According to ML-r2SCAN+rVV10, Cs2AgBi in No. 63 has an electron mass (along c) of 0.26 m_e.
At the ML-r2SCAN+U level, NiV4O6 in No. 11 shows a net magnetic moment of 0.00 μB/atom.